Surrogate-model predictions

Compound, Symmetry, Case, Method, Result
wurtzite BeO, -, Lu_Be-N_O complex, estimated HSE06, "binding energy, neutral complex from neutral partners 6.84 eV"
wurtzite GaN, P63mc, Zr in place of one Ga atom next to a F_i interstitial, ML-estimated HSE06, fixed-charge binding energy (q = +2) 0.04 eV
w-AlN, -, Sr_Al-Al_i complex, ML-HSE06, energy gain upon Sr_Al(-1) + Al_i(+1) → Sr_Al–Al_i(0) 1.13 eV
α-Al2O3, -, C atom occupying an Al site next to a Ga_O substitution, ML-predicted HSE06, fixed-charge binding energy for C_Al(+1) + Ga_O(+5) → C_Al–Ga_O(+6) 1.03 eV
diamond cubic Si, Fd-3m, Ga on Si's site next to P on Si's site, surrogate HSE06, binding energy (positive if they attract) (Ga_Si(-1) + P_Si(+1) → Ga_Si–P_Si(0)) 0.78 eV
hexagonal La2O3, -, C atom occupying a La site paired with F on the O site, ML-estimated HSE06, binding energy (positive if they attract) (C_La(-5) + F_O(-1) → C_La–F_O(-6)) 1.08 eV
rutile SnO2, -, B_Sn-Nb_Sn pair, estimated HSE06, binding energy (Fermi level at mid-gap) 0.72 eV
zinc-blende GaAs, -, complex of hafnium at a gallium site and substitutional lithium on the gallium sublattice, surrogate HSE06, binding energy when E_F lies at the valence band's top 0.34 eV
bixbyite In2O3, Ia-3, nearest-neighbor pair of an In vacancy and Be in place of one In atom, ML-predicted HSE06, binding energy of the +2 complex 1.21 eV
zinc-blende ZnSe, -, Sc-on-Zn substitution immediately neighbouring C at an interstitial site, ML-predicted HSE06, binding energy (positive if they attract) (Sc_Zn(+1) + C_i(-1) + e⁻ → Sc_Zn–C_i(-1)) 0.9 eV
rutile (TiO2), -, one N atom in place of a host O atom and Ge substituting for Ti on neighbouring sites, estimated HSE06, binding energy in the neutral charge state 0.04 eV
4H-SiC, -, N at a site normally held by Si in the first coordination shell of the H_i defect, ML-estimated HSE06, binding energy of the neutral pair 3.13 eV
diamond-cubic Ge, Fd-3m, first-neighbour pair formed by the V_Ge defect and an interstitial Ni atom, ML-estimated HSE06, charge-conserving binding energy for v_Ge(0) + Ni_i(0) → v_Ge–Ni_i(0) 1.31 eV
alpha-quartz SiO2, P3221, 1NN complex of substitutional Li on the Si site with Li at an interstitial site, ML-predicted HSE06, binding energy of the -2 complex 3.65 eV
bulk 2H-MoS2, -, Si substituting for S paired with one Nb atom in place of a host Mo atom at nearest-neighbour distance, estimated HSE06, binding energy for Nb_Mo(-1) + Si_S(0) + h⁺ → Nb_Mo–Si_S(0) 0.22 eV
hafnon (HfSiO4), -, complex of Mo on the Hf sublattice and substitutional Al on the Hf site at nearest-neighbour separation, surrogate HSE06, binding energy with the Fermi level at mid-gap 0.06 eV